Estimated by a model fitted to DFT

{"compound": "film of LaZn5(0001) [P6/mmm] on PtCoO2(0001) [R-3m]", "method": "estimated r²SCAN+rVV10", "interface separation energy [J/m²]": 5.19}
{"compound": "Fm-3m TbAs(100) on P-421c Pd4Se(001)", "method": "estimated r²SCAN+rVV10", "interface separation energy [J/m²]": 2.43}
{"compound": "film of TaNi3(010) [Pmmn] on Pt(110) [Fm-3m]", "method": "estimated r²SCAN+rVV10", "interface separation energy [J/m²]": 5.35}
{"compound": "Im-3m Mo(111) on I4/mmm MoSi2(001)", "method": "estimated r²SCAN+rVV10", "interface separation energy [J/m²]": 4.45}
{"compound": "film of BaAgP(0001) [P63/mmc] on BN(0001) [P63/mmc]", "method": "estimated r²SCAN+rVV10", "interface separation energy [J/m²]": 0.36}
{"compound": "P4/mmm CuAu(101) on P3221 SiO2(10-11)", "method": "estimated r²SCAN+rVV10", "remark": "this method failed a lab check: work of separation", "interface separation energy [J/m²]": 1.71}
{"compound": "film of Pb(100) [Fm-3m] on MoB2(10-14) [R-3m]", "method": "estimated r²SCAN+rVV10", "interface separation energy [J/m²]": 1.67}
{"compound": "I41/amd Sn(100) on P63/mmc Ti(10-11)", "method": "estimated r²SCAN+rVV10", "interface separation energy [J/m²]": 2.96}
{"compound": "film of MoO2(001) [P42/mnm] on Lu(0001) [P63/mmc]", "method": "estimated r²SCAN+rVV10", "interface separation energy [J/m²]": 4.02}
{"compound": "film of Ag2BaS2(10-11) [P-3m1] on SrAgP(10-10) [P63/mmc]", "method": "estimated r²SCAN+rVV10", "interface separation energy [J/m²]": 0.88}
{"compound": "film of Ta(110) [Im-3m] on CuGaSe2(110) [I-42d]", "method": "estimated r²SCAN+rVV10", "remark": "this method failed a lab check: work of separation", "interface separation energy [J/m²]": 2.53}
{"compound": "film of Ni2B(101) [I4/mcm] on Ac(100) [Fm-3m]", "method": "estimated r²SCAN+rVV10", "interface separation energy [J/m²]": 3.42}